A fitted model's guesses for materials that may not exist

When the (Se_Hf + Hf_Se) defect complex in Hf9Se2 (Pbam) (charge: 0) is calculated with ML-r²SCAN, the ΔE for site exchange of a nearby atom pair is 2.3 eV.
We ran ML-HSE on CuRhZrSi2 (I-4m2) and found that its predicted bandgap energy is 0.0 eV.
When Y2Pt3CuSn4 (P-4m2) is calculated with ML-r²SCAN, the bulk modulus is 116 GPa.
When AlSb/Si0.3125Ge0.6875 on AlAs0.1875P0.8125(001) is calculated with ML-HSE06+SOC (remark: this method failed a lab check), the valence-band edge of AlSb above that of Si0.3125Ge0.6875 is 0.3 eV.